Machine-learning estimates, not calculations

| Formula | Symmetry | Case | Method | Remark | Result |
|---|---|---|---|---|---|
| corundum (aluminum(III) oxide) | - | Be(Al)–La(Al) center | estimated HSE | shallow levels aren't counted | trap level E_t − E_v (-/0) 1.74 eV |
| wurtzite ZnO | P63mc | Y on Zn's site next to interstitial H | ML-HSE | shallow levels aren't counted | trap level E_t − E_v (0/2+) 2.45 eV |
| CuAu-type In0.5Ga0.5As | - | Mo(In)–Sb(Ga) center, ordered arrangement of the alloy atoms | ML-estimated HSE | shallow levels aren't counted | trap level E_t − E_v (+/2+) 0.5 eV |
| 4H-carborundum | - | Mg(Si)–F(i) center | ML-HSE | shallow levels aren't counted | trap level E_t − E_v (-/0) 1 eV |